Estimates for ideal, clean interfaces

SnO₂(100) covered by Pt₃Si(11-1); estimated r2SCAN+rVV10 (remark: this method failed a lab check: work of separation); work of interfacial separation: 1.9 J/m2
Rh(001) on IrSi(011); estimated r2SCAN+rVV10 (remark: this method has passed no lab check, and failed one on pairs that react); work of separation (WoS): 4.23 J/m2
AgScO₂(01-12) covered by CdO(100); estimated r2SCAN+rVV10; work of interfacial separation: 1.47 J/m2
CuAu(110) covered by TmMg(100); estimated r2SCAN+rVV10; work of interfacial separation: 3.28 J/m2
TiAl₃(001) covered by Hf₃Si₂(110); estimated r2SCAN+rVV10; work of interfacial separation: 3.72 J/m2
Tl(0001) on β-silicon nitride-structured Si₃N₄(10−10); estimated r2SCAN+rVV10 (remark: this method failed its lab check); work of separation (WoS): 0.81 J/m2
CdTe(111)B covered by MgB₉N(0001); estimated r2SCAN+rVV10; work of interfacial separation: 0.76 J/m2
NaYS₂(0001) covered by Ta(110); estimated r2SCAN+rVV10 (remark: this method failed a lab check: work of separation); work of interfacial separation: 0.32 J/m2
I-42d AgAlTe2(103) on P21/c Ba2Bi2O5(011); estimated r2SCAN+rVV10; work of interfacial separation: 0.57 J/m2
Pt(111) on Ca-terminated CaSnO₃(010); estimated r2SCAN+rVV10 (remark: this method failed a lab check: a work of adhesion's change between two substrates); work of separation (WoS): 1.24 J/m2
HfSe₂(0001) covered by Y₄C₅(010); estimated r2SCAN+rVV10 (remark: this method failed a lab check: work of separation); work of interfacial separation: 1.39 J/m2
LaH₂(111) covered by ScB₂(0001); estimated r2SCAN+rVV10; work of interfacial separation: 3.55 J/m2
P6/mmm LaGa2(10-11) on R-3m AgScO2(01-12); estimated r2SCAN+rVV10 (remark: this method failed a lab check: work of separation); work of interfacial separation: 1.35 J/m2
Sr₄As₂O(001) covered by Ba₃GeO(010); estimated r2SCAN+rVV10; work of interfacial separation: 0.71 J/m2
Ti(0001) on Li₃PO₄(110); estimated r2SCAN+rVV10 (remark: this method failed a lab check: a work of adhesion's change between two substrates); work of separation (WoS): 0.98 J/m2
Co(0001) on BaSO₄(100); estimated r2SCAN+rVV10 (remark: this method failed a lab check: a work of adhesion's change between two substrates); work of separation (WoS): 0.52 J/m2
Fd-3m ZnGa2O4(110) on F-43m AlAs(110); estimated r2SCAN+rVV10; work of interfacial separation: 1.71 J/m2
GdNbO₄(110) covered by ZrSi(001); estimated r2SCAN+rVV10 (remark: this method failed a lab check: work of separation); work of interfacial separation: 1.41 J/m2
SrNbO₃(010) covered by Pt(100); estimated r2SCAN+rVV10; work of interfacial separation: 3.23 J/m2
LuPd(111) covered by PtSe₂(0001); estimated r2SCAN+rVV10; work of interfacial separation: 1.88 J/m2
P63/mcm Zr5Ge3(10-10) on P63/mcm Sc5Si3(10-10); estimated r2SCAN+rVV10; work of interfacial separation: 4.18 J/m2
TiO₂(110) [P4₂/mnm] covered by CrO₂(100); estimated r2SCAN+rVV10 (remark: this method failed a lab check: work of separation); work of interfacial separation: 1.09 J/m2
Cu₃TaS₄(110) covered by Dy₂O₃(110); estimated r2SCAN+rVV10; work of interfacial separation: 1.02 J/m2
PtAl(100) covered by Nb₅Ge₃(110); estimated r2SCAN+rVV10; work of interfacial separation: 3.3 J/m2